These calculated values have been blurred a little, so none is exact

Within approximate HSE, the H_i-V_Ge complex in rutile GeO2 (space group #136) (remark: the host may rearrange around v_Ge–H_i(+1); v_Ge–H_i can rearrange into a lower defect; v_Ge(0) can rearrange into a lower defect; the host may rearrange around v_Ge(0); v_Ge can rearrange into a lower defect) is found to have a complex binding energy (energy cost of separating the pair) for V_Ge[0] + H_i[+1] ⇌ (V_Ge-H_i)[+1] of 1.46 eV. Within approximate HSE, the Ti_Al-Hf_Al complex in AlN is found to have a complex binding energy (energy cost of separating the pair) for Hf_Al[0] + Ti_Al[-1] ⇌ (Hf_Al-Ti_Al)[-1] of 1.37 eV. The Ti_Hf-Mg_Hf complex in monoclinic HfO2 was studied in approximate HSE, where its complex binding energy (energy cost of separating the pair) for Mg_Hf[-2] + Ti_Hf[-1] ⇌ (Mg_Hf-Ti_Hf)[-3] equals -0.17 eV. Within approximate HSE, Cl on Se's site next to a vacancy of Se in zinc-blende ZnSe (space group F-43m) (remark: the host may rearrange around Cl_Se–v_Se(+1)) is found to have a complex binding energy (energy cost of separating the pair) for Cl_Se[+1] + V_Se[0] ⇌ (Cl_Se-V_Se)[+1] of 0.49 eV. The V_P-Cd_Ga complex in GaP was studied in approximate HSE (remark: v_P can rearrange into a lower defect), where its complex binding energy (energy cost of separating the pair) for Cd_Ga[-1] + V_P[0] ⇌ (Cd_Ga-V_P)[-1] equals 1.12 eV. Within approximate HSE, the F_O-Cl_O complex in m-ZrO2 (remark: the host may rearrange around Cl_O(+3)) is found to have a complex binding energy (energy cost of separating the pair) for Cl_O[+3] + F_O[+1] ⇌ (Cl_O-F_O)[+4] of -0.72 eV. Sb on Sn's site next to Zn on Sn's site in rutile SnO2 (space group P42/mnm) was studied in approximate HSE, where its complex binding energy (energy cost of separating the pair) for Sb_Sn[+1] + Zn_Sn[-1] ⇌ (Sb_Sn-Zn_Sn)[0] equals 0.86 eV. The Li_Ga-C_O complex in β-Ga2O3 (space group #12) was studied in approximate HSE (remark: C_O–Li_Ga(-1) has rearranged away from the named sites), where its complex binding energy (energy cost of separating the pair) for C_O[+1] + Li_Ga[-2] ⇌ (C_O-Li_Ga)[-1] equals 1.48 eV. The O_i-Ga_In complex in bixbyite In2O3 (space group #206) was studied in approximate HSE, where its complex binding energy (energy cost of separating the pair) for Ga_In[0] + O_i[+2] ⇌ (Ga_In-O_i)[+2] equals 0.62 eV. Within approximate HSE, a vacancy of Ge next to a vacancy of Si in zinc-blende SiGe (space group F-43m) (an ordered alloy) (remark: v_Ge–v_Si(0) can rearrange into a lower defect; v_Ge–v_Si can rearrange into a lower defect; v_Ge(0) can rearrange into a lower defect) is found to have a complex binding energy (energy cost of separating the pair) for neutral defects of 2.05 eV. The P_Si-As_Si complex in Si was studied in approximate HSE, where its complex binding energy (energy cost of separating the pair) for neutral defects equals 0.72 eV. Within approximate HSE, the Si_B-B_N complex in hexagonal BN is found to have a complex binding energy (energy cost of separating the pair) for B_N[0] + Si_B[+1] ⇌ (B_N-Si_B)[+1] of 0.66 eV. The V_Al-N_O complex in θ-Al2O3 was studied in approximate HSE (remark: N_O–v_Al(-4) may not be converged; N_O–v_Al can rearrange into a lower defect; v_Al(-3) may not be converged), where its complex binding energy (energy cost of separating the pair) for N_O[-1] + V_Al[-3] ⇌ (N_O-V_Al)[-4] equals -1.35 eV. Within approximate HSE, the S_P-N_P complex in InP is found to have a complex binding energy (energy cost of separating the pair) for EF at the VBM of -0.18 eV. Within approximate HSE, the V_Te-Al_Zn complex in ZnTe (remark: Al_Zn–v_Te can rearrange into a lower defect; v_Te can rearrange into a lower defect) is found to have a complex binding energy (energy cost of separating the pair) for Al_Zn[+1] + V_Te[0] ⇌ (Al_Zn-V_Te)[+1] of 0.4 eV. The C_i-P_Si complex in 4H-SiC was studied in approximate HSE, where its complex binding energy (energy cost of separating the pair) for P_Si[+1] + C_i[-1] ⇌ (P_Si-C_i)[0] equals 1.16 eV. The Sn_In-Si_In complex in CuAu-I ordered In0.5Ga0.5As (space group #115) (ordered alloy) was studied in approximate HSE, where its complex binding energy (energy cost of separating the pair) for neutral defects equals -0.81 eV. The Y_Zr-Mg_Hf complex in ordered Hf0.5Zr0.5O2 (space group #7) (ordered alloy) was studied in approximate HSE, where its complex binding energy (energy cost of separating the pair) for Mg_Hf[-2] + Y_Zr[-1] ⇌ (Mg_Hf-Y_Zr)[-3] equals -0.31 eV. Within approximate HSE, the Mg_Si-Al_Si complex in alpha-quartz SiO2 is found to have a complex binding energy (energy cost of separating the pair) for EF at midgap of -1.09 eV. B on Mg's site next to a vacancy of O in MgO (space group Fm-3m) was studied in approximate HSE (remark: B_Mg–v_O can rearrange into a lower defect), where its complex binding energy (energy cost of separating the pair) for B_Mg[0] + V_O[0] ⇌ (B_Mg-V_O)[0] equals -0.06 eV. The H_i-Si_C complex in diamond (C) was studied in approximate HSE, where its complex binding energy (energy cost of separating the pair) for EF at the VBM equals 0.02 eV. The Zn_i-N_O complex in ZnO was studied in approximate HSE, where its complex binding energy (energy cost of separating the pair) for EF at the CBM equals 1.83 eV. Within approximate HSE, the V_Zn-Sn_Ga complex in InGaZnO4 (space group #10) (ordered alloy) is found to have a complex binding energy (energy cost of separating the pair) for EF at the CBM of 1.2 eV. The Si_As-In_Ga complex in GaAs was studied in approximate HSE, where its complex binding energy (energy cost of separating the pair) for EF at midgap equals -0.09 eV. Al on Si's site next to O on N's site in β-Si3N4 (space group P63/m) was studied in approximate HSE (remark: the host may rearrange around O_N(0)), where its complex binding energy (energy cost of separating the pair) for neutral defects equals 5.27 eV.